Surrogate-model predictions

Within surrogate r²SCAN+rVV10, a film of orthorhombic SrCaGe(101) on cubic Ar(111) is found to have an ideal work of separation of 0.11 J/m2.

a film of cubic MgRh₂O₄(110) on cubic AlSb(110) was studied in surrogate r²SCAN+rVV10, where its ideal work of separation equals 2.83 J/m2.

a film of cubic CdS(110) on tetragonal LaCuOS(102) was studied in surrogate r²SCAN+rVV10, where its ideal work of separation equals 0.83 J/m2.

Within surrogate r²SCAN+rVV10, a film of cubic Ca(110) on orthorhombic SrY₂O₄(001) (remark: this method failed a lab check: work of separation) is found to have an ideal work of separation of 1.03 J/m2.